A fitted model's guesses for possibly hypothetical materials.

Calculations on a film of cubic Ta(100) on monoclinic In2Si2O7(110) with ML-r2SCAN+rVV10 (remark: this method failed a lab check) yield a work of separation of 2.75 J/m^2.

Calculations on a film of tetragonal CaHCl(001) on cubic Tl2PtCl6(111) with ML-r2SCAN+rVV10 (remark: this method failed a lab check) yield a work of separation of 0.27 J/m^2.

Calculations on a film of hexagonal Ti(10-10) on orthorhombic In4Te3(010) with ML-r2SCAN+rVV10 (remark: this method failed a lab check) yield a work of separation of 2.22 J/m^2.

Calculations on I4/mmm NbPd3(101) on P63/m LaBr3(10-11) with ML-r2SCAN+rVV10 (remark: this method failed a lab check) yield a work of separation of 1.18 J/m^2.

Calculations on a film of monoclinic SrBiO3(10-1) on hexagonal CdS(11-20) with ML-r2SCAN+rVV10 (remark: this method failed a lab check) yield a work of separation of 1.03 J/m^2.

Calculations on a film of orthorhombic Ti6Ge5(110) on tetragonal NbRu(101) with ML-r2SCAN+rVV10 (remark: this method failed a lab check) yield a work of separation of 4.05 J/m^2.

With ML-r2SCAN+rVV10, we obtain for a film of monoclinic MoO2(010) on trigonal Sb2Te(0001) (remark: this method failed a lab check) a work of separation of 0.33 J/m^2.

Calculations on a film of cubic ZrRu(110) on orthorhombic BaSiO3(001) with ML-r2SCAN+rVV10 (remark: this method failed a lab check) yield a work of separation of 0.97 J/m^2.

Calculations on a film of tetragonal ScPO4(100) on cubic InP(110) with ML-r2SCAN+rVV10 (remark: this method failed a lab check) yield a work of separation of 0.67 J/m^2.

Calculations on R-3m KBiS2(10-14) on P-4m2 HgCdTe2(112) [zincblende (110)] with ML-r2SCAN+rVV10 (remark: this method failed a lab check) yield a work of separation of 0.35 J/m^2.

Calculations on a film of cubic ThN(111) on tetragonal BiOI(001) with ML-r2SCAN+rVV10 (remark: this method failed a lab check) yield a work of separation of 1.02 J/m^2.

Calculations on a film of orthorhombic CaAg(010) on rhombohedral B13C2(0001) with ML-r2SCAN+rVV10 (remark: this method failed a lab check) yield a work of separation of 2.56 J/m^2.